Estimated by a model fitted to DFT

When Al on the La sublattice as a nearest neighbour of Mo on the La sublattice in A-type La2O3 is calculated with surrogate HSE06 (remark: shallow levels aren't counted), the (+2/+1) level measured from the valence band maximum is 2.52 eV.
We ran ML-HSE06 on a complex of S substituting for O and interstitial Cu in cubic In2O3 (remark: shallow levels aren't counted) and found that its thermodynamic +3/+2 level above the valence band is 0.96 eV.
We ran estimated HSE06 on vanadium at an interstitial site neighboring antisite arsenic on the gallium sublattice in gallium monoarsenide (remark: shallow levels aren't counted) and found that its (0/+) donor level above the valence band is 1.12 eV.
We ran ML-estimated HSE06 on Be in place of one W atom paired with a Fe atom at an interstitial site in bulk 2H-WSe2 (remark: shallow levels aren't counted) and found that its transition level above valence band (+1/0) is 0.11 eV.
When the Sc_Sn-Zn_Sn pair in cassiterite (SnO2) is calculated with ML-estimated HSE06 (remark: shallow levels aren't counted), the -2/-3 level relative to the VBM is 2.14 eV.
When a complex of the Al vacancy and a vacancy on the Al site in zinc-blende AlAs in F-43m is calculated with surrogate HSE06 (remark: shallow levels aren't counted), the energy of the 0/-1 transition above the valence band top is 0.72 eV.
When the nearest-neighbour configuration of a single Nb atom replacing C and an interstitial K atom in cubic diamond (C) is calculated with ML-estimated HSE06 (remark: shallow levels aren't counted), the E(+1/0) − E_VBM is 3.39 eV.
When a Si_Al substitution paired with W on the Al site in α-Al2O3 is calculated with ML-HSE06 (remark: shallow levels aren't counted), the transition level above valence band (+2/+1) is 4.79 eV.
We ran ML-HSE06 on a Ca atom occupying a Zr site beside a C atom occupying a Zr site in ZrSiO4 in I41/amd (remark: shallow levels aren't counted) and found that its 0/-1 level, VBM-referenced is 1.32 eV.
When Cd on Y's site next to Lu on Y's site in bixbyite Y2O3 is calculated with estimated HSE06 (remark: shallow levels aren't counted), the ε(-1/-3) referenced to the valence band edge is 5.46 eV.
When a K atom occupying a Sn site paired with Lu on the Sn site in α-SnO in P4/nmm is calculated with estimated HSE06 (remark: shallow levels aren't counted), the transition level above valence band (0/-1) is 0.19 eV.
We ran ML-predicted HSE06 on the first-neighbour pair formed by substitutional W on the Zr site and Sr substituting for Zr in monoclinic ZrO2 (remark: shallow levels aren't counted) and found that its +3/+2 thermodynamic level (from VBM) is 0.27 eV.
We ran estimated HSE06 on the C_In-Se_P pair in zinc-blende InP (remark: shallow levels aren't counted) and found that its +2/0 level, VBM-referenced is 0.68 eV.
We ran ML-HSE06 on a complex of an interstitial Cu atom and N substituting for O at nearest-neighbour separation in wurtzite ZnO in P63mc (remark: shallow levels aren't counted) and found that its +1/0 level relative to the VBM is 1.39 eV.
We ran surrogate HSE06 on a single Fe atom replacing B with a single O atom replacing N as its nearest neighbour in bulk hexagonal BN (remark: shallow levels aren't counted) and found that its energy of the 0/-1 transition above the valence band top is 5.25 eV.
We ran surrogate HSE06 on F at an interstitial site with Al at a site normally held by Ge as its nearest neighbour in quartz-type GeO2 (remark: shallow levels aren't counted) and found that its 0/-1 charge-state transition energy above the VBM is 2.12 eV.
When the Ag_Hf-Ta_Hf complex in monoclinic HfO2 is calculated with ML-predicted HSE06 (remark: shallow levels aren't counted), the ε(+1/0) − E_V is 0.69 eV.
When Co at an interstitial site paired with substitutional Zn on the Be site at nearest-neighbour distance in wurtzite BeO is calculated with ML-HSE06 (remark: shallow levels aren't counted), the energy of the +3/+2 transition above the valence band top is 0.59 eV.
When Sr in place of one Si atom beside a Ge_Si substitution in alpha-quartz SiO2 is calculated with ML-predicted HSE06 (remark: shallow levels aren't counted), the transition level above valence band (0/-1) is 2.6 eV.
When Te at a site normally held by C with O substituting for C as its nearest neighbour in 4H-SiC is calculated with ML-HSE06 (remark: shallow levels aren't counted), the E(+4/+2) − E_VBM is 0.78 eV.
When a complex of substitutional nitrogen on the sulfur sublattice and substitutional silicon on the zinc sublattice in cubic ZnS is calculated with ML-estimated HSE06 (remark: shallow levels aren't counted), the (+1/-1) level measured from the valence band maximum is 2.91 eV.
When the 1NN complex of an interstitial Ga atom with an interstitial Li atom in zinc-blende GaP in F-43m is calculated with estimated HSE06 (remark: shallow levels aren't counted), the ε(+4/+2) referenced to the valence band edge is 0.18 eV.
When a nearest-neighbor pair of an O interstitial and a Zn_Ge substitution in diamond-cubic Ge in Fd-3m is calculated with ML-estimated HSE06 (remark: shallow levels aren't counted), the -1/-2 charge-state transition energy above the VBM is 0.1 eV.
When a nearest-neighbor pair of an extra, interstitial nickel atom and carbon on the oxygen site in rhombohedral LaAlO3 in R-3c is calculated with estimated HSE06 (remark: shallow levels aren't counted), the location of ε(+8/+7) above the valence band edge is 1.35 eV.